Learned estimates of DFT results for known or invented materials (not calculations)

- Nd₃NiGaS₇ [No. 173]: ML-HSEsol (remark: 4f levels left out) predicted band gap 2.81 eV
- Cs2TlLuF6 [Fm-3m]: ML-HSE06 hybrid DFT predicted band gap 6.08 eV
- CsCa2NbO5 [Immm]: ML-HSE06 hybrid DFT predicted band gap 4.48 eV
- C₁₅H₁₀Br₂N₂O₂ [No. 2]: ML-HSE06 hybrid DFT predicted band gap 3.29 eV
- Y₂Ge₄CN₆ [No. 14]: an ML model of an optimally tuned hybrid with spin-orbit coupling predicted band gap 4.06 eV
- Ca3Zn2CdTe2S4 [Cmm2]: ML-GW (G₀W₀@HSE06) predicted band gap 3.16 eV
- HgZnP₂Se₆ [No. 163]: ML-HSE06+D3 predicted band gap 1.67 eV
- C₈H₂₀N₂NiO₆ [No. 14]: ML-HSE06 hybrid DFT predicted band gap 5.32 eV
- Cu4Ta4Se11 [P4/mmm]: ML-HSE06 hybrid DFT predicted band gap 0.00 eV
- SrLa₂Ta₂WO₁₂ [No. 88]: ML-HSE06 hybrid DFT predicted band gap 5.60 eV
- ScInTe₃ [No. 36]: ML-HSE06 hybrid DFT predicted band gap 1.11 eV
- Ag2Br13 [P-1]: ML-HSE06 hybrid DFT predicted band gap 0.22 eV